Estimated by a model fitted to DFT

Formula & Functional & Work of separation [J/m²] \\
\hline
monoclinic Ni$_{3}$Sn$_{4}$(001)/CsCl-type HoRh(110) stack & ML-r2SCAN+rVV10 & 2.5 \\
orthorhombic HfSi$_{2}$(021)/trigonal Ti$_{6}$O(10$\bar{1}$0) stack & ML-r2SCAN+rVV10 & 4.08 \\